| crystal | theory | remark | Young's modulus [GPa] |
|---|---|---|---|
| amorphous As16In59Se25 | ML-r²SCAN+rVV10 | a learned potential made the glass | 40.5 |